CdSiSb2 datasheet
ML-estimated electron effective mass (typ.): 0.051 m₀